Output of a DFT surrogate for materials that may not exist (not first-principles results).

With ML-r²SCAN shifted to the HSE06 gap, we obtain for B8 Br3 Ga2 Mg4 Na1 O18 (No. 102) an Abbe number of 55.5.
With ML-r²SCAN+rVV10 shifted to the HSE06 gap, we obtain for C14 Dy2 K2 Li6 O18 (No. 2) an Abbe number of 24.9.
Calculations on Cl1 K2 O6 Rb3 (No. 12) with ML-r²SCAN shifted to the HSE06 gap yield an Abbe number of 35.0.
Calculations on C1 O7 Sc2 Ti1 (No. 2) with ML-r²SCAN shifted to the HSE06 gap yield an Abbe number of 30.0.
Calculations on C3H4N9Pd3La (No. 2) with ML-r²SCAN+rVV10 shifted to the HSE06 gap yield an Abbe number of 9.0.
With ML-r²SCAN with independent particles and HSE06's gap, we obtain for Ca3 O6 Y2 (No. 55) an Abbe number of 42.2.
With ML-r²SCAN+rVV10 shifted to the HSE06 gap, we obtain for C14H18MgO (C2/c) an Abbe number of 27.2.
Calculations on Ba1 F7 Nb1 (No. 205) with ML-r²SCAN shifted to the HSE06 gap yield an Abbe number of 61.9.